Neural-network predictions

When Si8H14 (Imm2) is calculated with ML-r2SCAN+rVV10, the E_form is 0.05 eV/atom.
We ran ML-DFT-r2SCAN on Zr2CuAl (Amm2) and found that its E_form is -0.31 eV/atom.